{"formula": "dinickel germanide", "sg": "P4/nmm", "xc": "ML-DFT-r2SCAN", "K0 [GPa]": 185}